Estimated by a model fitted to DFT

formula & symmetry & system & method & remark & result \\
\hline
HfSiO4 & I41/amd & chlorine on the oxygen site paired with indium on the silicon site & ML-HSE06 & shallow levels aren't counted & location of ε(+3/+2) above the valence band edge 0.27 eV \\
rutile GeO2 & - & interstitial Co next to interstitial Li & surrogate HSE06 & shallow levels aren't counted & energy of the +3/+2 transition above the valence band top 1.91 eV \\
zinc-blende InP & - & Ga on P's site next to Sb on In's site & ML-estimated HSE06 & shallow levels aren't counted & energy of the +2/+1 transition above the valence band top 0.2 eV \\
hexagonal La2O3 & P-3m1 & one As atom in place of a host La atom with the La interstitial as its nearest neighbour & surrogate HSE06 & shallow levels aren't counted & energy of the +1/-1 transition above the valence band top 3.85 eV \\
β-Si3N4 & - & 1NN complex of Al at a site normally held by Si with one Cr atom in an interstitial position & ML-predicted HSE06 & shallow levels aren't counted & transition level for +1/0 relative to the VBM 2.16 eV \\
β-Ga2O3 & - & first-neighbour pair formed by one B atom in place of a host Ga atom and the Ni interstitial & ML-HSE06 & shallow levels aren't counted & ε(+1/0) above the valence band maximum 3.35 eV \\
InGaZnO4 & P2/m & complex of substitutional As on the Zn sublattice and substitutional Te on the O sublattice, an ordered alloy & ML-HSE06 & shallow levels aren't counted & +3/+2 ionization level above the VBM 1.72 eV \\
polar orthorhombic HfO2 & - & Zr on Hf's site next to interstitial F & estimated HSE06 & shallow levels aren't counted & ε(0/-1) − E_V 1.2 eV \\